This document contains no calculations or measurements, only machine-learned estimates of what each named method would give. Some random noise has been added.

If you need the E_b (neutral defects, positive means attraction) for Cd on Al's site next to Ni on Al's site in α-Al2O3 (R-3c), estimated hybrid DFT (HSE06) gives 0.9 eV.
The estimated hybrid DFT (HSE06) prediction for the binding energy (positive if they attract) (between neutral defects) of the Cu–Au complex (Cu_i–Au_Zn) in ZnTe is 2.2 eV.
At the estimated hybrid DFT (HSE06) level, the defect-defect binding energy for vanadium substituting for W and a vacant S site in adjacent positions in the WS2 monolayer lattice (remark: all defects neutral) is about 0.84 eV.
If you need the binding energy (positive if they attract) (between neutral defects) for a manganese interstitial complexed with an aluminum interstitial in GaSb (gallium antimonide), estimated hybrid DFT (HSE06) gives 2.35 eV.
The estimated hybrid DFT (HSE06) functional places the complex binding energy (neutral pair from neutral constituents, energy released on pairing) for a Ge–Ti defect pair (Ge_{B}–Ti_{i}) in hexagonal boron nitride at 2.5 eV.
In the case of the (Nᵢ–Feᵢ) defect complex in rutile stannic oxide (No. 136), the binding energy (positive if they attract) (between neutral defects) from estimated hybrid DFT (HSE06) is 3.2 eV.
Here the binding energy (drop in energy from two distant neutral defects to one neutral pair) for the C-on-Te substitution directly beside an extra vanadium atom on the monolayer in MoTe2 monolayer is given by estimated hybrid DFT (HSE06) as 0.82 eV.
Estimated hybrid DFT (HSE06) pair binding energy for neutral defects (positive if bound) for a pair made of the F interstitial and Sb substituting for P in zinc-blende GaP (F$\bar{4}$3m, #216): 0.7 eV.
[estimated hybrid DFT (HSE06)] The pairing energy for neutral defects (energy released on pairing) for B in an interstitial position paired with Pd on the Zn site in zinc-blende ZnSe (F-43m, No. 216) is 3.0 eV.
In the estimated hybrid DFT (HSE06) description of a pair made of a Nb substitutional and a F substitutional in diamond (C), the pairing energy for neutral defects (energy released on pairing) is about 5.21 eV.
The pairing energy for neutral pair from neutral constituents (isolated defects minus complex) for a chlorine–tin defect pair (Cl_Se–Sn_Zn) in zinc-blende SeZn (F-43m), according to estimated hybrid DFT (HSE06), is about 1.4 eV.
We consider the (Bi_Zr + V_Zr) complex in monoclinic ordered Hf0.5Zr0.5O2 (Pc, alloy in an ordered configuration), for which the estimated hybrid DFT (HSE06) pairing energy for neutral pair from neutral constituents (energy cost of separating the pair) is 2.9 eV.
Result for Te at the C position complexed with an interstitial Na atom in 4H-SiC, estimated hybrid DFT (HSE06) level, binding energy (energy cost of separating the pair) for neutral defects: 0.5 eV.
For reference, the estimated hybrid DFT (HSE06) binding energy (neutral pair from neutral constituents, energy released on pairing) for Ti_i–C_O in hafnium(IV) silicate (I4_1/amd, No. 141) is about 6.1 eV.
